Surrogate-model predictions

surrogate HSE06 predicts that a complex of In occupying one Ga site and an extra Ni atom between lattice sites at nearest-neighbour separation in zinc-blende GaP has an association energy for In_Ga(0) + Ni_i(+2) → In_Ga–Ni_i(+2) of 0.03 eV. ML-HSE06 predicts that the K_Si-Ni_i pair in 4H-SiC has a binding energy (positive if they attract) (between neutral defects) of 2.02 eV. ML-predicted HSE06 predicts that the In-on-Ga substitution with Al occupying one Ga site as its nearest neighbour in zinc-blende GaAs in F-43m has an association energy for Al_Ga(0) + In_Ga(0) → Al_Ga–In_Ga(0) of -0.01 eV. ML-HSE06 predicts that a complex of chlorine substituting for oxygen and substitutional selenium on the oxygen sublattice in θ-Al2O3 has a binding energy (positive if they attract) (Cl_O(-1) + Se_O(0) → Cl_O–Se_O(-1)) of 0.67 eV. ML-estimated HSE06 predicts that the first-neighbour pair formed by Zr at a site normally held by Al and Na at an interstitial site in wurtzite AlN has an energy gain upon Zr_Al(+1) + Na_i(+1) → Zr_Al–Na_i(+2) of -0.4 eV. ML-predicted HSE06 gives the P-on-Si substitution paired with one C atom in an interstitial position at nearest-neighbour distance in sinoite (Si2N2O) an energy lowering upon pairing, P_Si(+1) + C_i(+2) → P_Si–C_i(+3) of -1.58 eV. surrogate HSE06 predicts that La on Zr's site next to interstitial K in HfZrO4 in Pc (an ordered alloy) has a stabilization energy of the pair in La_Zr(0) + K_i(+1) → La_Zr–K_i(+1) of 0.17 eV. ML-predicted HSE06 predicts that a Zr_Al substitution beside a Mg_Al substitution in zinc-blende AlAs has a binding energy of the 0 complex of 0.39 eV. surrogate HSE06 predicts that substitutional indium on the tin sublattice paired with silicon in place of one tin atom in tetragonal rutile SnO2 has a reaction energy gain for In_Sn(-1) + Si_Sn(0) → In_Sn–Si_Sn(-1) of 0.2 eV. ML-HSE06 gives a single Zn atom replacing Ga next to substitutional Na on the Ga site in wurtzite GaN a binding energy (positive if they attract) (between neutral defects) of 0.85 eV. ML-HSE06 gives iron replacing a carbon atom next to indium at a carbon site in C in Fd-3m a neutral complex dissociation energy of 2.73 eV. ML-HSE06 gives the In_La-Si_O pair in A-La2O3 a reaction energy gain for In_La(0) + Si_O(+6) → In_La–Si_O(+6) of 1.22 eV. ML-predicted HSE06 predicts that Si-site As neighboring vanadium at an interstitial site in alpha-quartz SiO₂ in No. 154 has a binding energy (positive if they attract) (between neutral defects) of 3.76 eV. ML-predicted HSE06 gives a complex of Ba in place of one Ti atom and Fe on the Ti site in antiferrodistortive SrTiO3 an energy gain upon Ba_Ti(-1) + Fe_Ti(-1) → Ba_Ti–Fe_Ti(-2) of 0.15 eV. ML-estimated HSE06 gives the F_O-Fe_Zn pair in wurtzite ZnO a reaction energy gain for F_O(+1) + Fe_Zn(+1) → F_O–Fe_Zn(+2) of -0.69 eV. estimated HSE06 gives the first-neighbour pair formed by one N atom in place of a host P atom and the Lu_In substitutional defect in zinc-blende InP in F-43m an energy lowering upon pairing, Lu_In(0) + N_P(0) → Lu_In–N_P(0) of 0.32 eV.